At the ML-r²SCAN+D3 level, melt-quenched amorphous Si–As–Se (15 at.% Si, 17 at.% As and 68 at.% Se) (remark: a learned potential made the glass) shows a predicted electronic gap not counting tail states of 1.87 eV.
At the ML-r2SCAN level, amorphous Si34Al27Sc26Ti13 oxynitride with 25% N (remark: a learned potential made the glass) shows a predicted gap with tail states of 2.46 eV.
According to ML-HSE06, amorphous Si89Ti11 oxide (remark: a learned potential made the glass) has a predicted gap with tail states of 5.42 eV.
At the ML-r2SCAN level, melt-quenched amorphous La0.57Si0.36Ti0.07Ox (remark: a learned potential made the glass) shows a predicted gap with tail states of 3.94 eV.
At the ML-HSE06 level, amorphous Sb26Ge14Si6S54 (remark: a learned potential made the glass) shows a predicted electronic gap not counting tail states of 2.22 eV.
At the ML-r2SCAN level, melt-quenched amorphous Ga-Sr-O-N (cation ratio Ga:Sr = 88:12, N/(N+O) = 0.35) (remark: a learned potential made the glass) shows a predicted gap with tail states of 2.41 eV.
According to ML-HSE06, melt-quenched amorphous Mg0.4Si0.24La0.19Ti0.17Ox (remark: a learned potential made the glass) has a predicted gap with tail states of 4.82 eV.
According to ML-r2SCAN, amorphous As60Al35Ti5 oxide (remark: a learned potential made the glass) has a predicted gap with tail states of 3.39 eV.
At the ML-HSE06 level, melt-quenched amorphous Ge–Si–As–Te (24 at.% Ge, 10 at.% Si, 11 at.% As and 55 at.% Te) (remark: a learned potential made the glass) shows a predicted electronic gap not counting tail states of 1.39 eV.
According to ML-HSE06, amorphous Si74La26 oxynitride with 20% N (remark: a learned potential made the glass) has a predicted gap with tail states of 4.66 eV.
According to ML-HSE06, amorphous Ge28Si36As10Se26 (remark: a learned potential made the glass) has a predicted electronic gap not counting tail states of 1.81 eV.
According to ML-r2SCAN, melt-quenched amorphous SiYAlSrOx (Si:Y:Al:Sr = 80:10:5:5) (remark: a learned potential made the glass) has a predicted gap with tail states of 4.73 eV.
According to ML-r²SCAN+D3, amorphous Si8Se92 (remark: a learned potential made the glass) has a predicted electronic gap not counting tail states of 1.73 eV.
At the ML-HSE06 level, melt-quenched amorphous Mg-Al-O-N (cation ratio Mg:Al = 61:39, N/(N+O) = 0.33) (remark: a learned potential made the glass) shows a predicted gap with tail states of 3.24 eV.
According to ML-HSE06, melt-quenched amorphous Ti0.38Si0.34Ta0.28Ox (remark: a learned potential made the glass) has a predicted gap with tail states of 4.42 eV.
According to ML-HSE06, amorphous Sb84Al12Mo4 oxide (remark: a learned potential made the glass) has a predicted gap with tail states of 3.53 eV.